ML-r²SCAN gives Sr3CaZr4O12 [Pm] a strongest infrared line of 238 cm-1. ML-r²SCAN predicts that Na4Ba2SnP4 [P2] has a r2SCAN gap without the coupling of 1.17 eV. ML-r2SCAN+rVV10 predicts that amorphous Y63Cu37 oxide (remark: a learned potential made the glass) has a mean coordination of the cations of 5.59. ML-r2SCAN+rVV10 gives Pnma PtSi(011) on Fm-3m Ca(110) a contact potential of 2.09 eV. ML-r²SCAN gives Pt3Zn7 [C2/m] a longitudinal sound speed of 4.16 km/s. ML-r²SCAN gives Sr4Hf3SnO12 [P-1] (at T = 300 K) a lattice thermal conductivity of 4.1 W/(m K). ML-r2SCAN+rVV10 gives SrAgTa2 [P-3m1] an elastic constant (C12) of 61 GPa. ML-r²SCAN gives NaCa2YF8 [Cmmm] a hole density of states mass of 10.0 m_e. ML-r²SCAN gives Ti4ZrAl5 [P4/mmm] a highest plasma frequency of 4.62 eV. ML-r2SCAN+rVV10 shifted to the HSE06 gap predicts that Cd2ScCl6 [Ima2] has a birefringence at long wavelengths of 0.36. ML-r²SCAN predicts that FePd3Cu12 [P4/mmm] has a unscreened plasma energy of free electrons of 5.85 eV. ML-r²SCAN predicts that BaV2Se2S2 [C2/m] has a distance to the next valence band of its spin of 0.130 eV. ML-r²SCAN gives ThRu2Si2 [Fddd] a longitudinal sound speed of 5.38 km/s. ML-r2SCAN and r2SCAN+rVV10 predicts that Sr2GeB4Se8S3 [Cccm] has a highest polar longitudinal frequency of 810 cm-1. ML-r2SCAN+rVV10 gives Hg3CaSe4 [P2/m] a zero point energy of 20.0 meV/atom. ML-r²SCAN predicts that Sr3LiZn6Cu6Sn12 [R3m] has a reflectance (450 nm) of 58.6 %. ML-r²SCAN gives Sc2IrGa [Fm-3m] an absorption of a small sphere in water (700 to 1350 nm) of 7.75 μm²/μm³. ML-r²SCAN gives Cu4ZnAl [Amm2] a width of hyperbolic range of 0.000 eV. ML-r²SCAN predicts that Mg4Si3BPt8 [P63/mmc] has a plasmonic quality −ε1/ε2 at 633 nm of 0.09. ML-r2SCAN + spin-orbit coupling predicts that CsScSiS4 [Pnma] has a conduction spin splitting coefficient α of 0.0000 eV Å. ML-r²SCAN gives LiInGeF6 [P-31c] an electron mass (in the ab plane) of 0.79 m_e. ML-r²SCAN gives Ba2CaAg2 [P4/mbm] a density of 4.82 g/cm³. ML-r²SCAN gives Hf4SnB2P [P-6m2] an interband ε2 (2 eV) of 18.0. ML-r2SCAN+U shifted to the HSE06 gap gives V6Zn4Ni2Pb3O24 [P-1] a birefringence at long wavelengths of 0.056.